1. calcium iron chromium nitride Ca6FeCrN6 [R3]: ML-DFT-r2SCAN predicted band gap 0.40 eV
2. a-Si0.67Ta0.26Hf0.07O1.58N0.37: ML-r²SCAN+rVV10 (remark: a learned potential made the glass) formation energy -2.59 eV/atom
3. TaO2Cl2 [C2/m]: ML-r²SCAN and r²SCAN+rVV10 static dielectric constant 8.4
4. gallium silver gold selenide Ga3AgAu4Se4 [Pmc21]: ML-r²SCAN+rVV10 shear modulus 15.5 GPa
5. zirconium arsenide Zr4As3 [C2/m], (101) surface: ML-r²SCAN+rVV10 work function 3.75 eV
6. Co3Ni on a-ZrO2: ML-DFT-r2SCAN (remark: a learned potential made the glass) unrelaxed work of separation 1.94 J/m²
7. barium nickel nitride Ba2NiN2 [I4/mmm], neutral Ni vacancy, Ni-rich: ML-DFT-r2SCAN formation energy 2.01 eV
8. Cu2SiS4 [P-42m]: ML-r²SCAN+rVV10 formation energy -0.42 eV/atom
9. Mg-Ag-Au compound Mg5Ag4Au [P4/mmm], (101) surface: ML-DFT-r2SCAN surface energy 1.06 J/m2
10. amorphous Hf50Al28Zr22 oxide: ML-DFT-r2SCAN (remark: a learned potential made the glass) static dielectric constant 17.5
11. In2AsP (001) covered by TiPt8: ML-DFT-r2SCAN interface energy 0.17 J/m²
12. Pm-3m TiTc(111) on F-43m InSb(110): ML-r²SCAN+rVV10 (remark: this method failed a lab check) work of separation 2.80 J/m²
13. Ga32O47S [C2]: ML-r²SCAN+U formation energy -2.08 eV/atom
14. Ni (111) in contact with BaO (110) (rock salt type): ML-r²SCAN+rVV10 with HSE06 band edges electron barrier 0.81 eV
15. a-Si0.77Ba0.14Al0.09O0.85N0.64: ML-r²SCAN with HSE06's shift (remark: a learned potential made the glass; this method failed a lab check) predicted Tauc gap 5.01 eV
16. Sr3Ti3Mn3Co3N10 [Pmm2]: ML-DFT-r2SCAN phonon-limited resistivity at 300 K 72 μΩ cm
17. SrY2Cd2In4O12 [Pbcn]: ML-DFT-r2SCAN (remark: without LO-TO splitting) highest zone-center phonon frequency 641 cm-1
18. CdZn3O4 [P-43m]: ML-r²SCAN+rVV10 predicted band gap 0.71 eV
19. Cs2LiTaO4 [Cmc21], (010) surface, from the bulk band edges: ML-DFT-HSE06 ionization energy 5.11 eV
20. a-SnO2–SiO2–GeO2 (53 mol% SnO2, 30 mol% SiO2, 17 mol% GeO2): ML-r²SCAN with HSE06's shift (remark: a learned potential made the glass; this method failed a lab check) predicted Tauc gap 3.19 eV
21. Ti-Rh-Au compound Ti5Rh4Au [P4/mmm]: ML-DFT-r2SCAN plasma frequency 4.36 eV
22. W (110) in contact with Li2O (111) (antifluorite type): ML-r²SCAN+rVV10 (remark: this method failed a lab check) work of separation 0.64 J/m²
23. Hf3V4O16 [P-1], (110) surface: ML-RPBE adsorption energy of O by RPBE 3.24 eV
24. zirconium osmium boride ZrOs3B2 [P6/mmm]: ML-DFT-r2SCAN plasma energy in r2SCAN 4.44 eV